Calculated results with some random noise added

When Ni interstitial in charge state 0 in ZnS (zinc-blende) is calculated with approximate HSE06, the diffusion barrier (in all three dimensions) is 1.33 eV.
We ran approximate r2SCAN on the +1 state of Au atom at an interstitial site in bulk hexagonal BN and found that its migration enthalpy (within the (0 0 1) plane) is 0.04 eV.